Learned estimates of DFT results for real and hypothetical materials (not first-principles results)

Task: estimate the ML-r2SCAN result for crystalline Ti<sub>3</sub>V/ZrO<sub>2</sub> (remark: a learned potential made the glass; this method failed a lab check).
Answer: WF_eff 3.59 eV

Task: estimate the ML-r2SCAN with HSE06 band edges result for Sr5Ge3 on 4H-SiC(0001) (remark: this method failed a lab check).
Answer: electron barrier height 1.02 eV

Q: What does ML-r2SCAN+rVV10 give for amorphous Si77N12H11 at 2.289 g/cm³ (remark: a learned potential made the glass)?
A: The E<sub>form</sub> is 0.03 eV/atom.

Q: What does ML-r2SCAN give for tetragonal In<sub>2</sub>HgS<sub>4</sub> (I-4)?
A: The total (electronic + ionic) dielectric constant is 11.9.

Q: What does ML-r2SCAN give for a (013)-oriented surface of orthorhombic Ta<sub>6</sub>BeS<sub>4</sub> (Cmcm)?
A: The vacuum work function is 3.91 eV.

Q: What does ML-r2SCAN give for CdW/ZrO<sub>2</sub> (remark: a learned potential made the glass; this method failed a lab check)?
A: The WF_eff is 3.91 eV.

Task: estimate the ML-r2SCAN+rVV10 result for Cs3AlBiSbSe7 (P21).
Answer: m<sub>e</sub>* 1.14 m_e

Task: estimate the ML-r2SCAN+rVV10 with HSE06 band edges result for monolayer ZrSe2 on Ir(111) (remark: this method failed a lab check).
Answer: electron barrier height 0.47 eV

Q: What does ML-r2SCAN give for monoclinic Ir<sub>2</sub>Ga<sub>3</sub>ZnSc<sub>2</sub> (C2)?
A: The plasma energy ħω_p is 3.85 eV.

Q: What does ML-r2SCAN give for a (10-2)-oriented surface of monoclinic WGaLaO<sub>6</sub> (P2<sub>1</sub>/m) (from the bulk band edges)?
A: The ionization potential is 7.41 eV.

Q: What does ML-r2SCAN+rVV10 with HSE06 band edges give for Fd-3m LiGa(111) on P4/nmm NdOCl(001) (remark: this method failed a lab check; 4f levels left out)?
A: The electron barrier height is 1.05 eV.

Q: What does ML-HSE06 give for RbKRuF6 (P312)?
A: The high-frequency dielectric constant ε<sub>∞</sub> is 2.00.

Q: What does ML-HSE06 give for a Ga<sub>Si</sub> center in monoclinic Ge<sub>2</sub>SiO<sub>6</sub> (C2/c) (remark: further charges may be stable)?
A: The (0/1-) defect level above the top of the valence band is 1.57 eV.

Task: estimate the ML-HSE06 result for a (10-11)-oriented surface of trigonal PbLiRbF<sub>6</sub> (P-31c) (from the bulk band edges).
Answer: ionization potential 10.49 eV

Task: estimate the ML-r2SCAN result for hexagonal Sn<sub>3</sub>IrMg (P6<sub>3</sub>/mcm).
Answer: bulk modulus B<sub>0</sub> 84 GPa

Q: What does ML-HSE06 give for N on O's site in La2Zr2O7 (C2/m) (remark: further charges may be stable)?
A: The (0/1-) defect level above the top of the valence band is 2.14 eV.

Task: estimate the ML-r2SCAN result for amorphous W48N52 (remark: a learned potential made the glass).
Answer: ρ 13.48 g/cm3

Q: What does ML-r2SCAN+rVV10 give for a (10-10)-oriented surface of hexagonal AcCl<sub>3</sub> (P6<sub>3</sub>/m) (from the bulk band edges)?
A: The ionization potential is 8.18 eV.

Q: What does ML-r2SCAN with HSE06 band edges give for a F<sub>O</sub> center in tetragonal TiZr<sub>3</sub>O<sub>8</sub> (I-42m) (in the growth that favours it most) (remark: further charges may be stable)?
A: The ΔH<sub>f</sub> (E<sub>F</sub> = E<sub>VBM</sub> + E<sub>g</sub>/2) is -1.04 eV.

Task: estimate the ML-RPBE result for a (210)-oriented surface of orthorhombic PdAg (Pnma).
Answer: vacuum work function 4.58 eV

Task: estimate the ML-r2SCAN result for a dilute solid solution of iridium in Cu.
Answer: enthalpy of dissolution of the solute from its elemental form 0.34 eV

Task: estimate the ML-r2SCAN result for rhombohedral FeScSr<sub>3</sub>O<sub>6</sub> (R-3c).
Answer: total (electronic + ionic) dielectric constant 16.8

Q: What does ML-r2SCAN+rVV10 give for amorphous In43Sn29S28 oxide (remark: a learned potential made the glass)?
A: The E<sub>form</sub> is -1.85 eV/atom.

Task: estimate the ML-r2SCAN result for CsNa4Ca4(AsO4)4F (P21).
Answer: modulus of rigidity 29.9 GPa

Task: estimate the ML-HSE06 result for cubic Ag<sub>3</sub>CsSe<sub>2</sub> (Fd-3m).
Answer: predicted band gap 2.03 eV

Task: estimate the ML-r2SCAN+rVV10 result for hexagonal Y<sub>8</sub>SiBi<sub>5</sub> (P-6).
Answer: ΔH<sub>f</sub> -0.95 eV/atom

Q: What does ML-r2SCAN+rVV10 with HSE06 band edges give for a La<sub>2</sub>BiO<sub>2</sub>(101)/BiCuS<sub>2</sub>(001) stack (remark: this method failed a lab check)?
A: The electron barrier height is 0.02 eV.

Q: What does ML-r2SCAN+rVV10 give for bilayer CrS<sub>2</sub> (remark: this method failed a lab check)?
A: The separation energy per unit area is 0.387 J m⁻².

Q: What does ML-r2SCAN+rVV10 on a learned potential's paths give for interstitial germanium diffusion in rhombohedral Ge<sub>2</sub>AsSe<sub>2</sub> (R-3m) (path: the easiest)?
A: The migration energy ΔE<sub>m</sub> is 0.47 eV.

Task: estimate the ML-HSE06 result for trigonal GdGeTaO<sub>6</sub> (P312).
Answer: high-frequency dielectric constant ε<sub>∞</sub> 3.93

Q: What does ML-r2SCAN+rVV10 with HSE06 band edges give for the GaAsO<sub>4</sub>(01-12)/CsAu(110) interface?
A: The VBO (GaAsO<sub>4</sub> − CsAu) is -4.14 eV.

Task: estimate the ML-r2SCAN result for rhombohedral Hf<sub>3</sub>SiC<sub>4</sub> (R3m).
Answer: plasma energy ħω_p 2.75 eV